Estimates, from a fitted model

Columns: ML-estimated fundamental band gap [electron volts]; ML-estimated bulk modulus B [GPa]
CsLaSi0.01Ge0.99S4 is 3.6 23.1
BaSmAgS3 is 2.5 54
Cs2SnI5.17Cl0.83 is 1.4 10.4
K2Sn0.25Si0.75P2S6 is 2.6 17.2
Cd0.02In0.98Te0.01As0.99 is 0.50 58
Er4S3O4 is 2.7 111
Zn0.3Sr0.7TiO3 [Pm-3m] is 3.2 166
KO6Pd2Sc is 1.4 100
Cu6PSe5Cl is 1.7 64
HfCoCu2F10 is 3.8 49.8
IrGe0.15Si0.85Se is 1.1 163
Cs3AgCu2As6O19 is 2.7 38.8
HgSiN2 is 2.6 158
Mo0.43W0.57S2 [P-6m2] is 2.1 54
NaTi2AgSe5 is 0.55 48.2
Ba3Nb2Fe0.95Ni0.05O9 is 1.9 143
Sr1.2Ba0.8Fe2O5 is 2.0 121
Ga1.74Li0.26S2.6 is 3.3 46.9
TiO1.96S0.04 is 3.0 197
Ca0.91Ba0.09Na3MnN3 is 1.1 57
BiSmCuS3 is 1.2 55
Nb2Sr3O8 is 5.1 84
RbLuS2O8 is 7.8 38.5
Rb2Fe3Te4 [Fmmm] is 0.64 20.3